Predictions of a model fitted to DFT for real and hypothetical materials (not simulated directly).

Q: What does ML-r2SCAN+rVV10 shifted to the HSE06 gap give for C₉H₁₆Cl₂NO₈Pr [P-1]?
A: The Abbe number V_d is 32.8.

Q: What does ML-r²SCAN give for La₂Rh₂Ti [Immm]?
A: The electrical resistivity times electron MFP is 15.9 ×10⁻¹⁶ Ω m².

Q: What does ML-r²SCAN give for Ca₂Cu₂Sn₃ [C2/m]?
A: The cohesive energy (E_coh) is 3.43 eV per atom.

Task: estimate the ML-r2SCAN+rVV10 and HSE06 result for CoCs₆Se₄ [P6₃mc].
Answer: max. piezo charge constant d (shear mode) 26.0 pC/N

Q: What does ML-r2SCAN+rVV10 shifted to the HSE06 gap give for C16H30N4O2Te2 [P-1]?
A: The double refraction for 589 nm light is 0.45.

Q: What does ML-r²SCAN give for Hf8Ti3Bi4C2N4 [P1]?
A: The resistivity × MFP along the best axis is 20.9 ×10⁻¹⁶ Ω m².

Q: What does ML-r²SCAN give for Cd₂In₂O₅ [R3m]?
A: The maximum piezoelectric energy-harvesting figure of merit (FOM) is 1.06 GPa.

Q: What does ML-r2SCAN+rVV10 give for thallium trichloride [C2/m]?
A: The atomic volume is 27.9 Å^3/atom.

Q: What does ML-r²SCAN give for Cr₇Nb₇PdPtRh₄₂ [P4mm]?
A: The longitudinal elastic wave velocity (v_l) is 6.07 km s⁻¹.

Task: estimate the ML-r²SCAN result for Ir₄PdSc₇ [I4].
Answer: cohesive energy (E_coh) 5.99 eV per atom

Q: What does ML-r2SCAN+U shifted to the HSE06 gap give for PrNbO4 [I41/a]?
A: The direct optical absorption coefficient α at λ = 589 nm is 0.0 per μm.

Task: estimate the ML-r²SCAN result for a neutral Mn vacancy defect (VMn) in GeMnNO [P4/nmm] (manganese chemical potential at its upper limit).
Answer: net magnetic moment change Δμ 3.92 Bohr magnetons